Surrogate-model predictions

Formula	Space group	Case	Functional	Result
monoclinic hafnium oxide	-	H interstitial defect next to C replacing Hf	estimated HSE06	binding energy (energy cost of separating the pair) for (C_Hf–Hᵢ)•• formed from C_Hf• + Hᵢ• 0.99 eV
theta-alumina	-	Li interstitial defect next to Cd replacing Al	estimated HSE06	binding energy (energy cost of separating the pair) for n-type limit, EF = Ec 0.47 eV
cubic boron arsenide	F4̄3m	Cu interstitial defect next to O replacing As	surrogate HSE06	binding energy (energy cost of separating the pair) for p-type limit, EF = Ev 0 eV
4H-silicon carbide	-	N interstitial defect next to B replacing Si	estimated HSE06	binding energy (energy cost of separating the pair) for n-type limit, EF = Ec 0.38 eV
c-indium oxide	-	Ta replacing In next to Al replacing In	ML-HSE06	binding energy (energy cost of separating the pair) for neutral pair from neutral constituents 0.11 eV
hexagonal gallium nitride	-	Fe interstitial defect next to Cd replacing Ga	surrogate HSE06	binding energy (energy cost of separating the pair) for (Cd_Ga–Feᵢ)• formed from Cd_Ga′ + Feᵢ•• 1.43 eV
rhombohedral LaAlO3	R-3c	Mo on La's site next to Re on La's site	estimated HSE06	binding energy (energy cost of separating the pair) for (Mo_La–Re_La)•••••• formed from Mo_La••• + Re_La••• -0.72 eV
m-zirconia	-	Cr interstitial defect next to N replacing O	ML-predicted HSE06	binding energy (energy cost of separating the pair) for n-type limit, EF = Ec 0 eV
α-quartz silica	-	N replacing O next to Be replacing Si	surrogate HSE06	binding energy (energy cost of separating the pair) for (Be_Si–N_O)•• formed from Be_Si• + N_O• 4.27 eV
carbon	Fd3̄m	F interstitial defect next to substitutional Ge	surrogate HSE06	binding energy (energy cost of separating the pair) for (Ge_C–Fᵢ)× formed from Ge_C× + Fᵢ′ + h⁺ 0.41 eV